Estimates, from a fitted model

# ML-estimated resistivity ρ [μΩ cm]; ML-estimated total thermal conductivity [W/(cm K)]; ML-estimated average volume per atom [Å³]
KEu(CrSi)4 244 0.043 18.3
LuOs3Nb2 94 0.13 17.0
ZnPtSi 36.5 0.23 15.1
La0.9Ba0.1VSb3 120 0.039 25
Co1.52Fe0.48As 200 0.040 12.5
W2Mg5 65 0.10 19.6
AlRe2B2 91 0.20 10.7
EuPt2B4 (space group No. 70) 99 0.16 12.2
BEuNi4 (space group No. 191) 52 0.18 12.9
SmIn2Si2 33.2 0.25 23
AgCo2Se2 165 0.037 17.5
Er5(NiSb)2 111 0.061 23
CaCo1.87As1.8P0.2 60 0.15 16.2
CeNi6Sn4 64 0.12 16.6
InBe5 13.2 0.66 10.5
Tl2Pd3 50 0.16 17.8
YCo2Ge6Cu4 57 0.15 14.7
Cr4ErAu 118 0.046 15.7
TaC0.8449Si0.1491 (space group No. 225) 56 0.20 11.7
CsNi2S2 186 0.036 22
CoNi2Se4 186 0.058 16.7